Machine-learning estimates, not calculations

zinc monoarsenide (001) with a tantalum dioxide (110) overlayer by ML-predicted r2SCAN+rVV10 (remark: this method failed a lab check: work of separation) -> work of separation 0.78 J/m²
yttrium orthoferrite (001) with a lanthanum hafnate (110) overlayer by ML-predicted r2SCAN+rVV10 -> work of separation 1.28 J/m²
Ag2BaSnS4(001) with a manganese(II) fluoride (100) overlayer by ML-predicted r2SCAN+rVV10 -> work of separation 0.47 J/m²
cerium(001)/ZrO2-terminated barium zirconate (001) (cubic perovskite structure) by ML-predicted r2SCAN+rVV10 (remark: this method failed a lab check: a work of adhesion's change between two substrates) -> work of separation 1.59 J/m²
P6/mmm TiB2(10-12) on F-43m BP(110) by ML-predicted r2SCAN+rVV10 (remark: this method failed a lab check: work of separation) -> work of separation 2.66 J/m²
Fm-3m Al(110) on Pmc21 InGaN2(010) [wurtzite (10-10)] by ML-predicted r2SCAN+rVV10 (remark: this method failed a lab check: work of separation) -> work of separation 2.37 J/m²
lanthanum scandate (111) with a potassium bismuth sulfide (10-14) overlayer by ML-predicted r2SCAN+rVV10 -> work of separation 0.88 J/m²
CuPd(110) on NiSi(210) (MnP structure) by ML-predicted r2SCAN+rVV10 (remark: this method has passed no lab check, and failed one on pairs that react) -> work of separation 3.5 J/m²
Ba2ZnN2(101) with a KHoS2(0001) overlayer by ML-predicted r2SCAN+rVV10 -> work of separation 1.06 J/m²
zinc oxide (10-10) with a cubic carbon(100) overlayer by ML-predicted r2SCAN+rVV10 -> work of separation 2.67 J/m²
hexagonal molybdenum ditelluride (0001) with a NdZn(100) overlayer by ML-predicted r2SCAN+rVV10 (remark: this method failed a lab check: work of separation) -> work of separation 1.28 J/m²
LiGa(111) with a V6C5(0001) overlayer by ML-predicted r2SCAN+rVV10 -> work of separation 2.27 J/m²
AgScO2(01-12) with a SiC2N4(100) overlayer by ML-predicted r2SCAN+rVV10 -> work of separation 0.79 J/m²
rhenium(0001) with a Sc5Ge3(10-10) overlayer by ML-predicted r2SCAN+rVV10 -> work of separation 3.88 J/m²
Cu2CdSiS4(110) with a zinc chloride (110) overlayer by ML-predicted r2SCAN+rVV10 -> work of separation 0.33 J/m²
R-3m NaRhO2(0001) on Pnma SrCaSn(100) by ML-predicted r2SCAN+rVV10 -> work of separation 1.64 J/m²
Ta2GaC(0001) with a scandium dodecaboride (100) overlayer by ML-predicted r2SCAN+rVV10 -> work of separation 4.92 J/m²
yttrium fluoride (101) with a strontium(0001) overlayer by ML-predicted r2SCAN+rVV10 (remark: this method failed a lab check: work of separation) -> work of separation 0.69 J/m²
manganese dioxide (100) with a cadmium tin arsenide (110) overlayer by ML-predicted r2SCAN+rVV10 -> work of separation 1.15 J/m²
strontium(111)/hafnium oxide (111) (baddeleyite structure) by ML-predicted r2SCAN+rVV10 (remark: this method failed a lab check: a work of adhesion's change between two substrates) -> work of separation 0.98 J/m²
Fm-3m YH2(110) on P4/mbm Nb3B2(110) by ML-predicted r2SCAN+rVV10 -> work of separation 2.49 J/m²
niobium digermanide (10-10) with a LiZn(110) overlayer by ML-predicted r2SCAN+rVV10 -> work of separation 2.09 J/m²
Ni(001) on CdF2(110) (fluorite structure) by ML-predicted r2SCAN+rVV10 (remark: this method failed a lab check: a work of adhesion's change between two substrates) -> work of separation 1.36 J/m²
ZrIr3(100) with a Ta2AlC(0001) overlayer by ML-predicted r2SCAN+rVV10 -> work of separation 7.07 J/m²
lead sulfide (110) with a tantalum disilicide (0001) overlayer by ML-predicted r2SCAN+rVV10 (remark: this method failed a lab check: work of separation) -> work of separation 1.39 J/m²
Fddd TiSi2(010) on R-3m Ti5Al2C3(0001) by ML-predicted r2SCAN+rVV10 -> work of separation 4.04 J/m²
platinum(II) sulfide (001) with a potassium chloride (100) overlayer by ML-predicted r2SCAN+rVV10 -> work of separation 0.21 J/m²
strontium metavanadate (001) with a Pt3Si(11-1) overlayer by ML-predicted r2SCAN+rVV10 (remark: this method failed a lab check: work of separation) -> work of separation 0.97 J/m²
Th2N2Te(102) with a hexagonal niobium nitride (10-11) overlayer by ML-predicted r2SCAN+rVV10 (remark: this method failed a lab check: work of separation) -> work of separation 1.69 J/m²
Pnma NiGe(101) on P6/mmm YSi2(10-10) by ML-predicted r2SCAN+rVV10 -> work of separation 2.41 J/m²
Ba4As2O(001) with a K2PtS2(001) overlayer by ML-predicted r2SCAN+rVV10 -> work of separation 0.66 J/m²
boron subarsenide (10-11) with a cuprous oxide (110) overlayer by ML-predicted r2SCAN+rVV10 -> work of separation 1.8 J/m²